A machine-learned model estimated all of the following values to approximate the stated functional; they are not calculations or measurements. Some random noise has been added.

Note on a single Bi atom replacing Ge and substitutional Te on the O site side by side in rutile GeO2: neutral-pair binding energy (positive when the pair is more stable than its separate neutral parts) with ML-HSE06 is -0.02 eV.
For the association energy (energy released on pairing, with all species neutral) for substitutional H on the F site paired with Ru on the Ca sublattice at nearest-neighbour distance in fluorite CaF2, the ML-HSE06 value is about 5.55 eV.
Entry for a single Ru interstitial in the first coordination shell of As occupying one O site in cuprite Cu2O: ML-HSE06 defect binding energy (pair and separate parts all uncharged, positive means bound) = 1.92 eV.
In this work, the defect-defect binding energy for the 1NN complex of the Cr_Al substitutional defect with P at a site normally held by Al in Al2O3 (C2/m) (remark: all defects neutral) at the ML-HSE06 level is about 0.6 eV.
The ML-HSE06 data give the binding energy (neutral pair relative to its separate neutral parts, positive if bound) for one H atom in an interstitial position directly beside a single La atom replacing Ga in zinc-blende GaAs as about 1.4 eV.
Within the ML-HSE06 approximation, the defect-defect binding energy for one Mn atom in place of a host Ga atom and the Sr_Ga substitutional defect on neighbouring sites in zinc-blende GaP (remark: all defects neutral) takes the value 1.0 eV.
When C on the Mg sublattice with an empty Mg lattice site as its nearest neighbour in rock-salt MgO is treated with ML-HSE06, the pair stabilization energy (energy saved by combining two neutral defects into a neutral complex) is 4.2 eV.
For the binding energy (drop in energy from two distant neutral defects to one neutral pair) of one Ta atom in an interstitial position adjacent to the C interstitial in bulk hexagonal BN, ML-HSE06 yields 3.6 eV.
According to ML-HSE06, the binding energy (energy released when two neutral defects form a neutral pair) for the nearest-neighbour pair of an extra Ta atom between lattice sites and one Ni atom in an interstitial position in GaP equals about 0.81 eV.
With exchange and correlation described by ML-HSE06, the pair dissociation energy (energy needed to split the neutral pair into isolated neutral defects) for Mo on the Zn sublattice adjacent to an extra vanadium atom between lattice sites in zinc-blende ZnS is 2.8 eV.
Q: What is the ML-HSE06 pair stabilization energy (energy saved by combining two neutral defects into a neutral complex) for the nearest-neighbour configuration of a vacancy left by a missing O atom and one N atom in place of a host O atom in Y2O3 (Ia-3)? A: about 3.2 eV.
